ML estimates for materials that may not exist (not simulated directly).

MoSi-terminated Mo3Si(001) (A15 structure)/Tl(0001) interface by ML-r2SCAN+rVV10 (remark: this method failed a lab check) → work of separation 1.8 J/m²
Li(110) on LiAlO2(100) (γ-LiAlO2 structure) by ML-r2SCAN+rVV10 (remark: this method failed a lab check) → work of separation 0.5 J/m²
K(110) on AlPO4(10−12) (berlinite structure) by ML-r2SCAN+rVV10 (remark: this method failed a lab check) → work of separation 0.5 J/m²
Pt2Si(101) (ThH2 structure)/CuAu(101) interface by ML-r2SCAN+rVV10 (remark: this method failed a lab check) → work of separation 2.5 J/m²